Estimates, from a fitted model

For each compound: ML-estimated band gap [eV]; ML-estimated static relative permittivity
RbIn2As2 | 0.63 14.7
Fm3̄m NaBr₀.₉Cl₀.₁ | 6.87 6.2
Pbcn Sr3Eu2(SbSe4)4 | 1.01 19.6
Cmc2₁ LiNbO₇S₂ | 3.68 12.7
SrHI₀.₂₅Br₀.₇₅ | 4.47 9.8
RbAgCl2 | 4.09 8.1
AsLiSn | 0.55 20.7
Ge₀.₉₈Mn₀.₀₂Se₂O₆ | 4.90 7.3
Sn3SbO5F | 2.61 22.1
CdInKTe₃ | 1.70 11.4
Br₄Re | 1.26 5.6
P2₁/m Se₂SnSr₂Te₂ | 1.09 12.9
Cs2HfPbS4 | 2.33 17.4
Cu₂O₅Sc₂Se₂Sr₃ | 2.83 18.4
ZrPb₀.₅Eu₀.₅S₃ | 1.12 34.9
Li₀.₁₈₈Na₀.₇₅₂CoO₂ | 1.67 10.9
Cs₂Sn₀.₉₉Al₀.₀₂I₅.₉₈ | 1.27 8.0
Li₀.₁SbAg₀.₉Cu₂S₄ | 1.06 12.6
Sr₅As₂.₇Sb₀.₃ | 0.99 17.4
NaTi2Cu3O6 | 2.29 18.7
AgGa₃Te₅ | 1.19 12.0
Sb₂Se₂.₂₄S₀.₇₆ | 1.24 86
Na3Ca2NbO6 | 4.43 13.2
CsCu0.75Pd0.25Br3 | 1.34 8.4
TlIn₀.₉₄Ga₀.₀₆Te₂ | 0.76 28.0
Ca₂Dy₄GaO₁₂P | 5.68 15.0
Mn2OSb2Sr2 | 0.70 17.9
Pnma BeAl0.5Fe1.5O4 | 2.19 14.8
Cd₀.₉Ni₀.₁Se | 1.63 11.2
P2₁/c ErGd₅O₁₀Zn | 5.18 15.4
EuO6Sb2 | 2.80 12.2
Mg₀.₉₄Ca₀.₀₆Ta₂O₆ | 4.29 30.9